Estimated by a model fitted to DFT

At the estimated HSE06 level, hafnium diffusing interstitially in CdTe (cadmium(II) telluride) [#216] (zinc-blende, net charge +4) shows a migration barrier of 1.47 eV. According to surrogate r2SCAN, Vac_Ga-mediated Be_Ga diffusion in GaP (gallium(III) phosphide) [#216] (zinc-blende, net charge -4) has a migration barrier of 2.08 eV. At the surrogate r2SCAN level, Hf migration by the vacancy mechanism in ZnS [F-43m] (zinc-blende, on Zn's site, paired with a vacancy of Zn, charge 0) shows a migration barrier of 1.56 eV. According to ML-predicted HSE06, tellurium diffusing interstitially in SrTiO₃ (strontium titanium oxide) [#140] (tetragonal, doubly positive) has a migration barrier of 1.28 eV. According to ML-estimated HSE06, Vac_O-mediated As_O diffusion in LiTaO₃ (lithium metatantalate) [#161] (rhombohedral, singly positive) has a migration barrier of 2.41 eV. According to estimated HSE06, molybdenum diffusing interstitially in GeO₂ (germanium oxide) [#152] (α-quartz, doubly positive) has a migration barrier of 1.14 eV. According to ML-predicted r2SCAN, iron diffusing interstitially in WSe₂ (tungsten(IV) selenide) [#194] (bulk 2H, net charge 0) has a migration barrier of 1.1 eV. At the surrogate r2SCAN level, vanadium diffusing interstitially in Y₂O₃ (yttrium(III) oxide) [#206] (bixbyite, net charge +5) shows a migration barrier of 2.01 eV. According to estimated r2SCAN, N migration by the interstitial mechanism in SnO2 [P42/mnm] (rutile, charge +5) has a migration barrier of 1.06 eV. According to ML-estimated HSE06, Vac_Al-mediated Ta_Al diffusion in AlN (aluminium nitride) [#186] (wurtzite, doubly negative) has a migration barrier of 2.83 eV. At the estimated r2SCAN level, Vac_Ir-mediated B_Ir diffusion in Ir (iridium) [#225] (fcc) shows a migration barrier of 1.58 eV. At the ML-r2SCAN level, Vac_Si-mediated Pt_Si diffusion in NiSi (nickel monosilicide) [#62] (orthorhombic) shows a migration barrier of 1.84 eV. According to ML-estimated HSE06, Bi migration by the interstitial mechanism in Ge [Fd-3m] (diamond-cubic, charge +2) has a migration barrier of 1.41 eV. According to surrogate r2SCAN, nitrogen diffusing interstitially in GaSb (gallium(III) antimonide) [#216] (zinc-blende, singly positive) has a migration barrier of 0.7 eV. According to surrogate r2SCAN, Vac_C-mediated Mo_C diffusion in TaC (tantalum monocarbide) [#225] (rock-salt) has a migration barrier of 4.36 eV. According to estimated r2SCAN, Vac_Hf-mediated Lu_Hf diffusion in HfO₂ (hafnium dioxide) [#29] (polar orthorhombic, net charge -5) has a migration barrier of 2.92 eV.